Surrogate-model predictions

{"formula": "hexagonal Sr(101̄0)/cubic TiRu(100) junction", "xc": "surrogate r²SCAN+rVV10", "ideal work of separation (W_sep) [J/m^2]": 2.2}
{"formula": "I4/mmm TaNi2(001) on P-3m1 CaZn2As2(10-11)", "xc": "surrogate r²SCAN+rVV10", "remark": "this method failed a lab check: work of separation", "ideal work of separation (W_sep) [J/m^2]": 1.95}
{"formula": "orthorhombic PtSi(101)/tetragonal AgYTe₂(101) junction", "xc": "surrogate r²SCAN+rVV10", "remark": "this method failed a lab check: work of separation", "ideal work of separation (W_sep) [J/m^2]": 1.44}
{"formula": "Ag(001) on TaN(10−11) (ε-TaN structure)", "xc": "surrogate r²SCAN+rVV10", "remark": "this method has passed no lab check, and failed one on pairs that react", "separation work [J/m^2]": 2.02}
{"formula": "P21/c Pd7Se2(001) on Pmmn CuTe(001)", "xc": "surrogate r²SCAN+rVV10", "ideal work of separation (W_sep) [J/m^2]": 1.02}
{"formula": "hexagonal NbGe₂(101̄0)/tetragonal Ti₅Se₄(100) junction", "xc": "surrogate r²SCAN+rVV10", "ideal work of separation (W_sep) [J/m^2]": 1.46}
{"formula": "hexagonal Co(0001)/orthorhombic Pd₂B(110) junction", "xc": "surrogate r²SCAN+rVV10", "ideal work of separation (W_sep) [J/m^2]": 2.88}
{"formula": "orthorhombic YGe₃(010)/rhombohedral RbErS₂(101̄1) junction", "xc": "surrogate r²SCAN+rVV10", "remark": "this method failed a lab check: work of separation", "ideal work of separation (W_sep) [J/m^2]": 1.12}
{"formula": "orthorhombic Ta₅B₆(010)/tetragonal IrO₂(100) junction", "xc": "surrogate r²SCAN+rVV10", "ideal work of separation (W_sep) [J/m^2]": 4.13}
{"formula": "Cmcm Al2TiO5(011) on R-3m RbDyS2(0001)", "xc": "surrogate r²SCAN+rVV10", "ideal work of separation (W_sep) [J/m^2]": 0.25}
{"formula": "Ir(111)/tungsten carbide-structured TaN(101̄0)", "xc": "surrogate r²SCAN+rVV10", "remark": "this method has passed no lab check, and failed one on pairs that react", "separation work [J/m^2]": 2.67}
{"formula": "cubic TmIn₃(110)/hexagonal TaSi₂(101̄0) junction", "xc": "surrogate r²SCAN+rVV10", "ideal work of separation (W_sep) [J/m^2]": 2.76}
{"formula": "hexagonal NiAs(101̄0)/monoclinic HfS₃(001) junction", "xc": "surrogate r²SCAN+rVV10", "remark": "this method failed a lab check: work of separation", "ideal work of separation (W_sep) [J/m^2]": 0.3}
{"formula": "hexagonal TiB₂(0001)/monoclinic Zn₂V₂O₇(021) junction", "xc": "surrogate r²SCAN+rVV10", "remark": "this method failed a lab check: work of separation", "ideal work of separation (W_sep) [J/m^2]": 4.4}
{"formula": "hexagonal Zn(101̄0)/orthorhombic HfSi(210) junction", "xc": "surrogate r²SCAN+rVV10", "ideal work of separation (W_sep) [J/m^2]": 1.91}
{"formula": "Ta(110)/CeO₂(111)", "xc": "surrogate r²SCAN+rVV10", "remark": "this method failed a lab check: a work of adhesion's change between two substrates", "separation work [J/m^2]": 3.17}
{"formula": "tetragonal SrHBr(001)/tetragonal MgGeP₂(001) junction", "xc": "surrogate r²SCAN+rVV10", "ideal work of separation (W_sep) [J/m^2]": 0.36}
{"formula": "cubic BaO(100)/tetragonal CaHI(001) junction", "xc": "surrogate r²SCAN+rVV10", "ideal work of separation (W_sep) [J/m^2]": 0.26}
{"formula": "Pnma PdGe(101) on I4/mmm Ba2ZrS4(001)", "xc": "surrogate r²SCAN+rVV10", "remark": "this method failed a lab check: work of separation", "ideal work of separation (W_sep) [J/m^2]": 0.91}
{"formula": "Pm-3m CuAu3(100) on Fm-3m Ir(111)", "xc": "surrogate r²SCAN+rVV10", "ideal work of separation (W_sep) [J/m^2]": 3.67}
{"formula": "cubic Ti₂C(100)/tetragonal Cu₂ZnSiTe₄(001) junction", "xc": "surrogate r²SCAN+rVV10", "remark": "this method failed a lab check: work of separation", "ideal work of separation (W_sep) [J/m^2]": 1.73}
{"formula": "rhombohedral LaCuO₃(112̄0)/orthorhombic BaSiN₂(010) junction", "xc": "surrogate r²SCAN+rVV10", "remark": "this method failed a lab check: work of separation", "ideal work of separation (W_sep) [J/m^2]": 1.26}
{"formula": "P-3m1 CaZn2As2(0001) on Fm-3m RbBr(100)", "xc": "surrogate r²SCAN+rVV10", "ideal work of separation (W_sep) [J/m^2]": 0.36}
{"formula": "cubic DyH₂(111)/orthorhombic LiC(101) junction", "xc": "surrogate r²SCAN+rVV10", "remark": "this method failed a lab check: work of separation", "ideal work of separation (W_sep) [J/m^2]": 0.78}